# Predictions of a model fitted to DFT for known or invented materials (not calculations)

ML-r²SCAN gives tetragonal Ru5Hf4Mg (space group P4/mmm) a plasma frequency of 4.88 eV.
ML-r²SCAN gives Sc3CrGa3Si2 (space group P-62m) a plasma frequency of 2.20 eV.
ML-r²SCAN predicts that UPaSe4 (space group R3) has a plasma frequency of 0.27 eV.
ML-r²SCAN gives hexagonal AuHoGe (space group P63mc) a plasma frequency of 1.32 eV.
ML-r²SCAN gives tetragonal IrY5S4 (space group I4/mmm) a plasma frequency of 3.94 eV.
ML-r²SCAN gives monoclinic ReSr3C4 (space group C2/m) a plasma frequency of 1.99 eV.
ML-r²SCAN predicts that cubic Ni2As3Ir12 (space group Im-3) has a plasma frequency of 2.81 eV.
ML-r²SCAN gives tetragonal Mn6Hf5Sb (space group P42/mcm) a plasma frequency of 2.87 eV.